| Formula | Symmetry | Theory | Result |
|---|---|---|---|
| ThSrCs2S4 | Cm, no. 8 | ML-r²SCAN+rVV10 | volume 32.4 Å³/atom |
| V2O5Mo | I4_1/amd, no. 141 | ML-r²SCAN+U | spin polarisation of current 98 % |